Ge covered by a-Al0.6Sc0.4O1.5 by ML-r²SCAN with hybrid band edges (remark: a learned potential made the glass; this method failed a lab check) -> conduction band offset (Al0.6Sc0.4O1.5 relative to Ge) 2.90 eV
amorphous Ge42Se30Te28 by ML-r²SCAN with HSE06's shift (remark: a learned potential made the glass; this method failed a lab check) -> estimated Tauc gap energy E_T 0.68 eV
amorphous Ge20Se75Te5 by ML-r²SCAN+rVV10 (remark: a learned potential made the glass) -> formation energy -0.09 eV per atom
GaAs/Al0.125Ga0.875As0.375Sb0.625 interface, (001) orientation, at the in-plane lattice constant of InP by ML-HSE06 + SOC (remark: this method failed a lab check) -> valence band offset (GaAs relative to Al0.125Ga0.875As0.375Sb0.625) -0.29 eV
amorphous Al16As9Se75 by an ML model of a learned potential -> density 3.98 g/cm^3
Ni8Rh21Si3Ti6 (Im-3m, #229) by ML-r2SCAN -> bulk modulus K 240 GPa
C2SbSnZr4 (P-6m2, #187) by ML-r2SCAN -> ω_p 4.48 eV
CsY(SeO4)2 (P-3), (01-12) surface by an ML model of the study of adsorption in HSE06 (starting from r²SCAN's structures) -> ΔE_S* (HSE06) 1.21 eV